| formula | functional | remark | conduction band offset (insulator relative to the semiconductor) [eV] |
|---|---|---|---|
| amorphous Zr0.6Si0.4O2 on InGaAs2 | ML-r2SCAN with hybrid band edges | a learned potential made the glass; this method failed a lab check | 3.0 |
| amorphous La0.9Tm0.1O1.5 on monolayer MoS2 | ML-r2SCAN with hybrid band edges | a learned potential made the glass; this method failed a lab check; 4f levels left out | 3.7 |
| film of a-Ti0.8Ga0.2O1.63N0.18 on ML WSe2 | ML-r2SCAN with hybrid band edges | a learned potential made the glass; this method failed a lab check | -0.2 |
| film of a-Sr2B2O5 on GaN | ML-r2SCAN with hybrid band edges | a learned potential made the glass; this method failed a lab check | 2.3 |
| amorphous Tm0.7Ga0.3O1.5 on GaN | ML-r2SCAN with hybrid band edges | a learned potential made the glass; this method failed a lab check; 4f levels left out | 1.2 |
| film of a-P0.9Y0.1O2.4 on 4H-SiC | ML-r2SCAN with hybrid band edges | a learned potential made the glass; this method failed a lab check | 4.6 |
| film of a-B0.6In0.4O1.5 on ML WS2 | ML-r2SCAN with hybrid band edges | a learned potential made the glass; this method failed a lab check | 0.2 |
| amorphous Al0.8Sc0.2O1.5 on GaAs | ML-r2SCAN with hybrid band edges | a learned potential made the glass; this method failed a lab check | 2.3 |
| film of a-Pr2Ti2O7 on ML MoTe2 | ML-r2SCAN with hybrid band edges | a learned potential made the glass; this method failed a lab check; 4f levels left out | 2.0 |
| amorphous Si0.9Ca0.1O1.9 on InP | ML-r2SCAN with hybrid band edges | a learned potential made the glass; this method failed a lab check | 4.2 |
| amorphous Si0.7Ta0.3O1.56N0.39 on 4H-SiC | ML-r2SCAN with hybrid band edges | a learned potential made the glass; this method failed a lab check | 1.2 |
| amorphous Hf0.7Ga0.3O1.85 on monolayer MoSe2 | ML-r2SCAN with hybrid band edges | a learned potential made the glass; this method failed a lab check | 1.5 |
| film of a-Tb0.9Hf0.1O1.55 on InGaAs2 | ML-r2SCAN with hybrid band edges | a learned potential made the glass; this method failed a lab check; 4f levels left out | 2.5 |
| film of a-Si0.6Hf0.4O2 on InAs | ML-r2SCAN with hybrid band edges | a learned potential made the glass; this method failed a lab check | 4.4 |
| film of a-Be0.5Y0.5O1.71N0.19 on Ge | ML-r2SCAN with hybrid band edges | a learned potential made the glass; this method failed a lab check | 2.6 |
| amorphous Mg0.7B0.3O1.15 on Si | ML-r2SCAN with hybrid band edges | a learned potential made the glass; this method failed a lab check | 2.0 |
| amorphous Er1O1.09N0.27 on GaN | ML-r2SCAN with hybrid band edges | a learned potential made the glass; this method failed a lab check; 4f levels left out | 1.0 |
| film of a-Zr0.8Ho0.2O1.38N0.35 on GaN | ML-r2SCAN with hybrid band edges | a learned potential made the glass; this method failed a lab check; 4f levels left out | 0.9 |
| film of a-Al0.8Si0.2Se1.37N0.15 on GaN | ML-r2SCAN with hybrid band edges | a learned potential made the glass; this method failed a lab check | 1.8 |
| film of a-Sc0.8La0.2O1.29N0.14 on 4H-SiC | ML-r2SCAN with hybrid band edges | a learned potential made the glass; this method failed a lab check | 0.4 |
| film of a-Al0.9Lu0.1O0.6N0.6 on GaN | ML-r2SCAN with hybrid band edges | a learned potential made the glass; this method failed a lab check | 1.5 |
| film of a-Ge0.9Zr0.1O2 on GaN | ML-r2SCAN with hybrid band edges | a learned potential made the glass; this method failed a lab check | 1.1 |
| amorphous Hf2Tm2O7 on 4H-SiC | ML-r2SCAN with hybrid band edges | a learned potential made the glass; this method failed a lab check; 4f levels left out | 0.5 |
| amorphous Er0.7Hf0.3O1.65 on 4H-SiC | ML-r2SCAN with hybrid band edges | a learned potential made the glass; this method failed a lab check; 4f levels left out | 0.2 |
| amorphous Hf0.7Ta0.3O2.15 on SiGe3 | ML-r2SCAN with hybrid band edges | a learned potential made the glass; this method failed a lab check | 1.9 |
| amorphous Sm1O1.09N0.27 on 4H-SiC | ML-r2SCAN with hybrid band edges | a learned potential made the glass; this method failed a lab check; 4f levels left out | -0.4 |
| film of a-Al0.8Ta0.2O1.46N0.16 on Ge7Sn | ML-r2SCAN with hybrid band edges | a learned potential made the glass; this method failed a lab check | 2.8 |
| film of a-Zr0.9Hf0.1O2 on ML WSe2 | ML-r2SCAN with hybrid band edges | a learned potential made the glass; this method failed a lab check | 1.1 |
| film of a-Tm0.6Lu0.4O1.5 on SiGe | ML-r2SCAN with hybrid band edges, after melting in r2SCAN | this method failed a lab check; 4f levels left out | 2.1 |
| film of a-Dy0.8Hf0.2S1.6 on ML WSe2 | ML-r2SCAN with hybrid band edges | a learned potential made the glass; this method failed a lab check; 4f levels left out | 1.1 |
| film of a-Nb0.8Sr0.2O1.6N0.4 on SiGe | ML-r2SCAN with hybrid band edges | a learned potential made the glass; this method failed a lab check | 0.5 |
| film of a-Be0.9Lu0.1O1.05 on GaN | ML-r2SCAN with hybrid band edges | a learned potential made the glass; this method failed a lab check | 2.8 |